Within ML-DFT (r2SCAN), Mg$_{3}$YIn$_{2}$O$_{6}$ in R3m is found to have an interband contribution to ε$_{2}$ at 1.25 eV of 1.08.
KMnSbCl$_{6}$ in P312 was studied in ML-r²SCAN+U+rVV10, where its atomic volume equals 29.3 Å³ per atom.